Machine-learning estimates, not calculations

surrogate r2SCAN+rVV10 gives Ga (111) [Cmce] on top of Li (111) [Im-3m] a work of separation of 1.91 J/m².
surrogate r2SCAN+rVV10 predicts that Ta2GaC (0001) [P63/mmc] on top of Cr (110) [Im-3m] has a work of separation of 4.83 J/m².
surrogate r2SCAN+rVV10 gives a CuAu (101)/B-ended MgB2 (10−14) (aluminium diboride structure) stack (remark: this method has passed no lab check, and failed one on pairs that react) a work of separation of 2.15 J/m².
surrogate r2SCAN+rVV10 gives P63/mmc Tb(10-10) on I4mm BaSrTi2O6(110) [perovskite (100)] (remark: this method failed a lab check: work of separation) a work of separation of 2.64 J/m².